Properties predicted by machine learning for materials that may not exist (not simulated directly)

Sc4Hf3O12 (P1), interstitial Li; an ML model of the study of a defect (r2SCAN, against HSE06's band edges) (remark: further charges may be stable); mid-gap defect formation energy in the most favourable chemical-potential limit: -0.35 eV
Cd1 Mg1 Se2 (P4̄m2, #115), magnesium-site aluminum; an ML model of the study of a defect (r2SCAN+rVV10, against HSE06's band edges, with one trapped carrier's self-interaction removed) (remark: further charges may be stable); mid-gap defect formation energy in the most favourable chemical-potential limit: -0.53 eV
As4 In2 Mg1 Sn1 (I4̄2m, #121), tin-site nickel, in the growth regime where the defect forms most readily; ML-r2SCAN+rVV10 with HSE06 band edges (remark: further charges may be stable); defect formation energy E^f for a mid-gap Fermi level: 2.31 eV
Ba1 K1 O6 Ta1 Zr1 (F4̄3m, #216), interstitial rubidium; an ML model of the study of a defect (r2SCAN, against HSE06's band edges) (remark: further charges may be stable); mid-gap defect formation energy in the most favourable chemical-potential limit: 5.31 eV
rhombohedral ErOF, fluorine self-interstitial, in the growth regime where the defect forms most readily; ML-r2SCAN with HSE06 band edges (remark: further charges may be stable); defect formation energy E^f for a mid-gap Fermi level: 0.18 eV
Be4 Cd1 Te5 (I4̄m2, #119), cadmium-site lithium; an ML model of the study of a defect (r2SCAN+rVV10, against HSE06's band edges, with one trapped carrier's self-interaction removed) (remark: further charges may be stable); mid-gap defect formation energy in the most favourable chemical-potential limit: -0.61 eV
BaPbF6 (R-3), interstitial H, in the growth that favours it most; ML-r2SCAN with HSE06 band edges (remark: further charges may be stable); defect formation energy E^f for a mid-gap Fermi level: -0.07 eV
Cs2 Lu1 S4 Sc1 (P3̄m1, #164), lutetium-site zinc, in the growth regime where the defect forms most readily; ML-r2SCAN+rVV10 with HSE06 band edges (remark: further charges may be stable); defect formation energy E^f for a mid-gap Fermi level: 1.08 eV
Ag1 Na3 O2 (Ibam, #72), oxygen-site carbon, in the growth regime where the defect forms most readily; ML-r2SCAN with HSE06 band edges (remark: further charges may be stable); defect formation energy E^f for a mid-gap Fermi level: 7.82 eV
ScInSe3 (Pnma), Se on In's site, in the growth that favours it most; ML-r2SCAN+rVV10 with HSE06 band edges (remark: further charges may be stable); defect formation energy E^f for a mid-gap Fermi level: 1.22 eV
Ge2 S1 Se1 (Pmc2₁, #26), germanium-site mercury, in the growth regime where the defect forms most readily; ML-r2SCAN+rVV10 with HSE06 band edges (remark: further charges may be stable); defect formation energy E^f for a mid-gap Fermi level: 0.40 eV
Mg6 Na1 S8 Tl1 (Fm3̄m, #225), thallium-on-magnesium antisite defect, in the growth regime where the defect forms most readily; ML-r2SCAN with HSE06 band edges (remark: further charges may be stable); defect formation energy E^f for a mid-gap Fermi level: 0.43 eV
Sr2ZnO3 (Pnma), Se on O's site, in the growth that favours it most; ML-r2SCAN with HSE06 band edges (remark: further charges may be stable); defect formation energy E^f for a mid-gap Fermi level: 2.21 eV
Hg1 In4 P4 S1 (R3m, #160), indium-site titanium, in the growth regime where the defect forms most readily; ML-r2SCAN+rVV10 with HSE06 band edges (remark: further charges may be stable); defect formation energy E^f for a mid-gap Fermi level: 1.74 eV
Mn1 Na1 O4 P1 (P2₁/c, #14), interstitial zinc, in the growth regime where the defect forms most readily; ML-r2SCAN with HSE06 band edges (remark: further charges may be stable); defect formation energy E^f for a mid-gap Fermi level: 2.45 eV
N2 Se1 Zr2 (P6₃/mmc, #194), nitrogen-site oxygen, in the growth regime where the defect forms most readily; ML-r2SCAN with HSE06 band edges (remark: further charges may be stable); defect formation energy E^f for a mid-gap Fermi level: -0.84 eV
B2 Cs1 O6 Ta1 (Pmn2₁, #31), boron-site silicon, in the growth regime where the defect forms most readily; ML-r2SCAN with HSE06 band edges (remark: further charges may be stable); defect formation energy E^f for a mid-gap Fermi level: 1.10 eV
Hf1 O4 Si1 (Cmmm, #65), vacancy on the silicon sublattice, in the growth regime where the defect forms most readily; ML-r2SCAN with HSE06 band edges (remark: further charges may be stable); defect formation energy E^f for a mid-gap Fermi level: 1.88 eV
Cu2 S4 Zn3 (P4₁2₁2, #92), vacancy on the copper sublattice, in the growth regime where the defect forms most readily; ML-r2SCAN+rVV10 with HSE06 band edges (remark: further charges may be stable); defect formation energy E^f for a mid-gap Fermi level: -0.18 eV
As1 Ga2 P1 (R3m, #160), interstitial copper, in the growth regime where the defect forms most readily; ML-r2SCAN with HSE06 band edges (remark: further charges may be stable); defect formation energy E^f for a mid-gap Fermi level: 1.76 eV
WSe2 (P63/mmc), Co on W's site; an ML model of the study of a defect (r2SCAN+rVV10, against HSE06's band edges) (remark: further charges may be stable); mid-gap defect formation energy in the most favourable chemical-potential limit: 2.20 eV
Sb1 Sc1 Se3 (R3m, #160), interstitial hydrogen; an ML model of the study of a defect (r2SCAN+rVV10, against HSE06's band edges) (remark: further charges may be stable); mid-gap defect formation energy in the most favourable chemical-potential limit: 1.53 eV
In2 Mg1 O4 (Fd3̄m, #227), interstitial hydrogen; an ML model of the study of a defect (r2SCAN, against HSE06's band edges) (remark: further charges may be stable); mid-gap defect formation energy in the most favourable chemical-potential limit: 0.16 eV
In1 Nd2 Rh1 S3 Se3 (C2/m, #12), neodymium-site vanadium, in the growth regime where the defect forms most readily; ML-r2SCAN+rVV10 with HSE06 band edges (remark: further charges may be stable); defect formation energy E^f for a mid-gap Fermi level: 1.52 eV